1. Pd, isolated Se solute atom: ML-r2SCAN heat of solution from its element -0.06 eV
2. rhombohedral Ag₂SiF₆ (R3̄m, no. 166): ML-r2SCAN0 (remark: without LO-TO splitting) highest zone-center phonon frequency 772 cm-1
3. monoclinic LiSr₂TcN₄ (P2₁/m, no. 11): ML-r2SCAN hole mass 2.17 m_e
4. interface of BaSnO₃ with La₀.₅Bi₀.₅GaO₃ (substrate: KNbO₃(001)): an ML model of a dielectric-dependent hybrid + SOC (remark: this method failed a lab check) electron barrier from the first layer into the second 1.78 eV
5. rhombohedral Li₂MgSe₂ (R3m, no. 160), Mg vacancy (V_Mg): ML-r2SCAN+rVV10 with HSE06 band edges (remark: further charges may be stable) transition level above valence band (0/-1) 1.09 eV
6. cubic SrIr₄Sb₁₂(110) slab (Im3̄, no. 204): ML-r2SCAN surface energy 0.88 J/m2
7. Cu₃VSe₄(110) (P4̄3m) on CuInS₂(101) (I4̄2d): ML-r2SCAN+rVV10 with HSE06 band edges valence offset (film less substrate) 0.29 eV
8. rhombohedral Sr₂RhMg (R3m, no. 160): ML-r2SCAN shear modulus 8.9 GPa